Estimates from a network trained on simulations for known or invented materials (not first-principles results).

MnV₃ [Fm3̄m] | ML-r2SCAN | shear sound velocity: 3.06 km s⁻¹